Estimates, from a fitted model

# ML-estimated elastic constant C44 [GPa]; ML-estimated melting temperature [kelvin]
Al3Sc0.98Hf0.02 | 74 1700
Si3NiAg6S10 | 15 1100
CaN0.2Cl0.8F | 27 1100